# Approximate values from a learned model for materials that may not exist (not simulated directly)

ML-r2SCAN meta-GGA run on tetragonal Nb₅Al₂Sb (space group I4/mcm) finished: elastic modulus c13 = 99 GPa
ML-r2SCAN+rVV10 run on orthorhombic ZnMoO₂F₄ (space group Pmn2₁) finished: elastic modulus c13 = 26 GPa
ML-r2SCAN+U run on rhombohedral Ca₃FeScO₆ (space group R3̄c) finished: elastic modulus c13 = 66 GPa
ML-r2SCAN meta-GGA run on tetragonal SrRuCuSi₂ (space group I4̄m2) finished: elastic modulus c13 = 62 GPa
ML-r2SCAN meta-GGA run on tetragonal SrRhPdSi₂ (space group P4/nmm) finished: elastic modulus c13 = 86 GPa
ML-r2SCAN meta-GGA run on rhombohedral La₂MgCuNi₄ (space group R3̄m) finished: elastic modulus c13 = 55 GPa
ML-r2SCAN meta-GGA run on monoclinic LaDyScAlO₆ (space group C2/m) finished: elastic modulus c13 = 128 GPa
ML-r2SCAN meta-GGA run on orthorhombic Zr₃Ga (space group Pmmn) finished: elastic modulus c13 = 72 GPa
ML-r2SCAN+rVV10 run on orthorhombic Ba₄Ga₂ReAgRh (space group Pnma) finished: elastic modulus c13 = 20 GPa
ML-r2SCAN meta-GGA run on LaNiGe3 (space group I4mm) finished: elastic modulus c13 = 65 GPa
ML-r2SCAN meta-GGA run on orthorhombic Cu₂IrB (space group Cmcm) finished: elastic modulus c13 = 176 GPa
ML-r2SCAN+rVV10 run on orthorhombic Na₂Se₅ (space group Cmcm) finished: elastic modulus c13 = 16 GPa
ML-r2SCAN meta-GGA run on orthorhombic Ag₂CaS₃ (space group Imm2) finished: elastic modulus c13 = 47 GPa
ML-r2SCAN meta-GGA run on tetragonal LaCu₂As₂ (space group I4/mmm) finished: elastic modulus c13 = 74 GPa
ML-r2SCAN+rVV10 run on monoclinic potassium dioxodithiomolybdate (space group C2/c) finished: elastic modulus c13 = 14 GPa
ML-r2SCAN meta-GGA run on monoclinic ordered Sr₀.₅Ca₀.₅ZrV₂O₈ (space group C2/m) finished: elastic modulus c13 = 51 GPa
ML-r2SCAN meta-GGA run on rhombohedral RuHf₃Fe₈ (space group R3m) finished: elastic modulus c13 = 97 GPa
ML-r2SCAN meta-GGA run on monoclinic RhInSe₂ (space group Cc) finished: elastic modulus c13 = 41 GPa
ML-r2SCAN meta-GGA run on hexagonal Zr₅Au₃B (space group P6₃/mcm) finished: elastic modulus c13 = 96 GPa
ML-r2SCAN meta-GGA run on orthorhombic HfVP (space group Pnma) finished: elastic modulus c13 = 106 GPa
ML-r2SCAN meta-GGA run on orthorhombic LaMnAlSe₃ (space group Pnma) finished: elastic modulus c13 = 37 GPa
ML-r2SCAN meta-GGA run on Y4BeSi3 (space group Cm) finished: elastic modulus c13 = 37 GPa
ML-r2SCAN meta-GGA run on Ca3Al16GaPt3Au (space group Cmcm) finished: elastic modulus c13 = 58 GPa
ML-r2SCAN meta-GGA run on orthorhombic Sr₃Rh₅ (space group Cmcm) finished: elastic modulus c13 = 57 GPa